Estimates, from a fitted model

For each compound: ML-estimated band gap [electronvolts]; ML-estimated total thermal conductivity [W/(m K)]
Zn0.97Mg0.03SiP2 2.2, 18
SrHgCl4 4.4, 0.63
BaYCu0.97Ag0.03S3 2.4, 1.3
Pr2Sc2SiO8 5.4, 2.2
KY4InTe2S6 2.0, 1.3
LiTiNi3Te4 0.54, 1.6
Rb2LaNdSe4 3.0, 1.6
SrSm2SO3 4.0, 2.8